Properties predicted by machine learning for known or invented materials (not calculations):

[ML-r2SCAN+U] Sr3CaPa2Nb6O24 (Amm2, orthorhombic): net magnetization = 0.000 μB per atom
[ML-r2SCAN shifted to the HSE06 gap] NaLi3Ti2O6 (C2/m, monoclinic): Vd = 27.2
[ML-r2SCAN+rVV10] Pb2Cr2Bi2S (I4/mmm, tetragonal): T_lum (film thickness 10 nm) = 20.2 %
[ML-r²SCAN] Sc3MgCu4 (P4/mmm, tetragonal): density = 5.18 g/cm³